Estimated by a model fitted to DFT

We ran ML-estimated hybrid DFT (HSE06) on a complex of Sr-site As and Sr-site Na in antiferrodistortive SrTiO₃ (remark: shallow levels aren't counted) and found that its transition level ε(+2/0) measured from the VBM is 1.46 eV. When Cr on Si's site next to interstitial Be in 4H-SiC in P63mc is calculated with estimated hybrid DFT (HSE06), the E_b (Cr_Si⁰ + Beᵢ⁰ → (Cr_Si–Beᵢ)⁰, isolated defects minus complex) is 1.13 eV.